Estimates, from a fitted model

Table. ML-estimated heat conductivity [W/(m K)].
As0.9958S0.0042: 18.8
FeSb2Se4: 1.29
Ti0.3S0.7O1.01: 2.72
Al4Br7: 1.85
CrAg3O4 (P-43m): 1.34
PRu3: 8.8
As4Hf3: 3.79
Bi2Cl3I6Rb3: 0.236
cubic Co0.4Cr0.6As3 (#204): 2.89
K2PtO3: 3.56
Cd0.8Be0.2Te: 1.76
Cs3S6Si2: 0.84
CdGe2MgP4: 9.0
Ag4BS6Sb: 0.258
orthorhombic BGd3O6 (#36): 2.52
DyNi2Sb2: 18.6
Ag3Bi3PdS2Te6: 0.348
AlAgSb2Se3S2: 0.66
BH15O14P2: 1.14
In(BS2)3 (C2/c): 2.49
tetragonal Ag3AlSe4 (#121): 3.05
DyEu2O5Tl: 2.62
AgGdO2: 4.71
OsPV: 8.7